## gold yttrium neptunium telluride (Au3Y3NpTe8) (space group R-3m)
ML-r²SCAN results
predicted direct gap Eg^dir: 0.49 eV